a-Si0.6Zr0.4O2–Si interface / ML-r2SCAN with hybrid band edges (remark: a learned potential made the glass; this method failed a lab check) / electron barrier from the semiconductor into the insulator: 2.0 eV
amorphous Hf0.9V0.1O2.05 on Ge / ML-r2SCAN with hybrid band edges (remark: a learned potential made the glass; this method failed a lab check) / electron barrier from the semiconductor into the insulator: 2.2 eV
a-Hf0.9Zr0.1O1.71N0.19–GaN interface / ML-r2SCAN with hybrid band edges (remark: a learned potential made the glass; this method failed a lab check) / electron barrier from the semiconductor into the insulator: 1.5 eV
a-Ti0.8V0.2O2.1–GaN interface / ML-r2SCAN with hybrid band edges (remark: a learned potential made the glass; this method failed a lab check) / electron barrier from the semiconductor into the insulator: 0.6 eV
amorphous Hf0.8Dy0.2O1.9 on Si / ML-r2SCAN with hybrid band edges (remark: a learned potential made the glass; this method failed a lab check; 4f levels left out) / electron barrier from the semiconductor into the insulator: 1.6 eV
amorphous Nb0.8Nd0.2O2.3 on GaN / ML-r2SCAN with hybrid band edges (remark: a learned potential made the glass; this method failed a lab check; 4f levels left out) / electron barrier from the semiconductor into the insulator: 1.0 eV
a-P0.7Hf0.3O2.35–AlGaAs2 interface / ML-r2SCAN with hybrid band edges (remark: a learned potential made the glass; this method failed a lab check) / electron barrier from the semiconductor into the insulator: 2.7 eV
a-Hf0.7B0.3O1.59N0.18–4H-SiC interface / ML-r2SCAN with hybrid band edges (remark: a learned potential made the glass; this method failed a lab check) / electron barrier from the semiconductor into the insulator: 1.0 eV
a-Ba0.6La0.4O1.2–Ge interface / ML-r2SCAN with hybrid band edges (remark: a learned potential made the glass; this method failed a lab check) / electron barrier from the semiconductor into the insulator: 2.0 eV
a-Hf0.9Ga0.1O1.95–GaN interface / ML-r2SCAN with hybrid band edges (remark: a learned potential made the glass; this method failed a lab check) / electron barrier from the semiconductor into the insulator: 1.8 eV
amorphous Si0.6La0.4O1.8 on monolayer MoS2 / ML-r2SCAN with hybrid band edges (remark: a learned potential made the glass; this method failed a lab check) / electron barrier from the semiconductor into the insulator: 3.3 eV
a-PbO–Ge interface / ML-r2SCAN with hybrid band edges (remark: a learned potential made the glass; this method failed a lab check) / electron barrier from the semiconductor into the insulator: 1.3 eV
a-Ti0.9N0.1O1.95–4H-SiC interface / ML-r2SCAN with hybrid band edges (remark: a learned potential made the glass; this method failed a lab check) / electron barrier from the semiconductor into the insulator: -0.4 eV
a-Zr0.6Tm0.4O1.8–GaN interface / ML-r2SCAN with hybrid band edges (remark: a learned potential made the glass; this method failed a lab check; 4f levels left out) / electron barrier from the semiconductor into the insulator: 1.5 eV
a-Ti0.9Ho0.1O1.95–Ga2AsP interface / ML-r2SCAN with hybrid band edges (remark: a learned potential made the glass; this method failed a lab check; 4f levels left out) / electron barrier from the semiconductor into the insulator: 0.2 eV
a-Al0.6Zr0.4O1.7–InP interface / ML-r2SCAN with hybrid band edges (remark: a learned potential made the glass; this method failed a lab check) / electron barrier from the semiconductor into the insulator: 2.7 eV
a-Al0.9Sr0.1O1.45–GaN interface / ML-r2SCAN with hybrid band edges (remark: a learned potential made the glass; this method failed a lab check) / electron barrier from the semiconductor into the insulator: 2.5 eV
amorphous Si0.9Al0.1O1.95 on Si / ML-r2SCAN with hybrid band edges, after melting in r2SCAN (remark: this method failed a lab check) / electron barrier from the semiconductor into the insulator: 3.0 eV
a-Zr0.9Sc0.1O1.95–InAs interface / ML-r2SCAN with hybrid band edges (remark: a learned potential made the glass; this method failed a lab check) / electron barrier from the semiconductor into the insulator: 2.9 eV
a-Ta0.7Sr0.3O2.05–GaN interface / ML-r2SCAN with hybrid band edges (remark: a learned potential made the glass; this method failed a lab check) / electron barrier from the semiconductor into the insulator: 1.7 eV
amorphous Sc0.8Ta0.2O1.24N0.31 on monolayer WS2 / ML-r2SCAN with hybrid band edges (remark: a learned potential made the glass; this method failed a lab check) / electron barrier from the semiconductor into the insulator: 1.7 eV
a-Ta0.8La0.2O2.3–Si3Ge interface / ML-r2SCAN with hybrid band edges (remark: a learned potential made the glass; this method failed a lab check) / electron barrier from the semiconductor into the insulator: 1.1 eV
a-Nd0.7Al0.3O1.09N0.27–monolayer MoTe2 interface / ML-r2SCAN with hybrid band edges (remark: a learned potential made the glass; this method failed a lab check; 4f levels left out) / electron barrier from the semiconductor into the insulator: 2.4 eV
a-AlO1.09N0.27–In2AsP interface / ML-r2SCAN with hybrid band edges (remark: a learned potential made the glass; this method failed a lab check) / electron barrier from the semiconductor into the insulator: 2.9 eV